Surrogate-model predictions for real and hypothetical materials:

LaMg2(100) grown on PrOI(001); ML-r²SCAN+rVV10 (remark: this method failed a lab check); work of separation 0.30 J/m²
Nb5N6(0001) grown on ZrGe2(010); ML-r²SCAN+rVV10 (remark: this method failed a lab check); work of separation 2.55 J/m²
SrHfO3(010) grown on SrSe(100); ML-r²SCAN+rVV10 (remark: this method failed a lab check); work of separation 1.41 J/m²
hexagonal C(0001) grown on TiO2(101) (I4_1/amd); ML-r²SCAN+rVV10 (remark: this method failed a lab check); work of separation 0.29 J/m²